Machine-learning estimates (not calculations).

Task: estimate the ML-r2SCAN result for the (100) surface of TiCr3Pt3W5 (P-1).
Answer: surface formation energy 2.63 J/m2

Q: What does ML-r2SCAN give for a (121)-oriented surface of BeRb<sub>2</sub>I<sub>4</sub> (Pnma)?
A: The surface formation energy is 0.11 J/m2.